Estimates for ideal, clean interfaces

| formula | theory | remark | ideal work of separation [J/m²] |
|---|---|---|---|
| W (110) in contact with Sr-terminated SrSnO3 (010) (orthorhombic perovskite type) | surrogate r2SCAN+rVV10 | this method failed a lab check: a work of adhesion's change between two substrates | 1.35 |
| Ni(111) on SiC(10−10) (4H structure) | surrogate r2SCAN+rVV10 | this method failed its lab check | 3.6 |
| orthorhombic ZrGeTe4 (010) on a tetragonal CdSnP2 (110) substrate | surrogate r2SCAN+rVV10 | - | 0.3 |
| cubic CdF2 (110) on a TiO2 (101) [I41/amd] substrate | surrogate r2SCAN+rVV10 | - | 1.3 |
| C49 ZrSi2 (010) on an orthorhombic Ag2O3 (010) substrate | surrogate r2SCAN+rVV10 | this method failed a lab check: work of separation | 9.94 |
| spinel Co3O4 (100) on a tetragonal BaCu2O2 (001) substrate | surrogate r2SCAN+rVV10 | - | 2.86 |
| R-3c Ga2O3(10-11) on Pna21 BeSiN2(010) | surrogate r2SCAN+rVV10 | - | 2.34 |
| cubic LaZn (111) on a tetragonal Sr2TiO4 (001) substrate | surrogate r2SCAN+rVV10 | this method failed a lab check: work of separation | 0.96 |
| bcc Mo (100) on a tetragonal Nb3Si (100) substrate | surrogate r2SCAN+rVV10 | - | 4.73 |
| MoSi2-type OsAl2 (001) on a cubic LiBr (100) substrate | surrogate r2SCAN+rVV10 | - | 0.33 |
| Fddd RuGa2(010) on Pa-3 PtAs2(110) | surrogate r2SCAN+rVV10 | - | 2.39 |
| hexagonal Ru7B3 (10-10) on a β-FeSi2 (010) substrate | surrogate r2SCAN+rVV10 | this method failed a lab check: work of separation | 4.3 |
| I4/mcm Ni2B(101) on P-3m1 SrZn2P2(10-11) | surrogate r2SCAN+rVV10 | this method failed a lab check: work of separation | 2.19 |
| I-42d CuGaS2(101) on I-42d CuAlS2(101) | surrogate r2SCAN+rVV10 | - | 1.77 |
| Fm-3m Au(100) on I4/mcm Zr2Si(001) | surrogate r2SCAN+rVV10 | - | 4.21 |
| CsCl-type PrHg (110) on a monoclinic NbSb2 (20-1) substrate | surrogate r2SCAN+rVV10 | - | 1.86 |
| TiO2 (100) [P42/mnm] on a tetragonal Rb2HgO2 (110) substrate | surrogate r2SCAN+rVV10 | - | 0.37 |
| hexagonal ZrNi3 (10-10) on a cubic CsF (100) substrate | surrogate r2SCAN+rVV10 | this method failed a lab check: work of separation | 1.18 |
| ε-GaSe (0001) on a tetragonal AgGaS2 (110) substrate | surrogate r2SCAN+rVV10 | - | 0.23 |
| hexagonal WN (0001) on a cubic Cs2TeBr6 (111) substrate | surrogate r2SCAN+rVV10 | this method failed a lab check: work of separation | 0.97 |
| P63/mmc Cd(0001) on P4/nmm ZrS(001) | surrogate r2SCAN+rVV10 | - | 0.6 |
| tetragonal MoO2 (100) on a cubic Pd3Sn (111) substrate | surrogate r2SCAN+rVV10 | - | 1.1 |
| P63/mmc Ti2AlC(0001) on Pm-3m LaCd(100) | surrogate r2SCAN+rVV10 | - | 2.78 |
| C15 HfMo2 (111) on a cubic Ir (110) substrate | surrogate r2SCAN+rVV10 | - | 5.97 |
| cubic Ge (110) on a cubic CsPbF3 (110) substrate | surrogate r2SCAN+rVV10 | - | 0.68 |
| P4/mmm MnAl(001) on P21/m Nb2Se3(10-1) | surrogate r2SCAN+rVV10 | - | 1.57 |
| orthorhombic TiSi (001) on a tetragonal PdS (101) substrate | surrogate r2SCAN+rVV10 | this method failed a lab check: work of separation | 2.18 |
| rutile RuO2 (101) on a hexagonal ZrNi3 (0001) substrate | surrogate r2SCAN+rVV10 | - | 3.52 |
| orthorhombic SrZrO3 (001) on an orthorhombic SrSnO3 (001) substrate | surrogate r2SCAN+rVV10 | - | 3.28 |
| half-Heusler TaRuSb (100) on a cubic MgSe2 (110) substrate | surrogate r2SCAN+rVV10 | - | 2.15 |
| rhombohedral Ti5Al2C3 (0001) on a marcasite-type NiSb2 (010) substrate | surrogate r2SCAN+rVV10 | - | 2.9 |
| R-3m BaNiF6(10-10) on P42/nmc HfO2(001) | surrogate r2SCAN+rVV10 | - | 0.52 |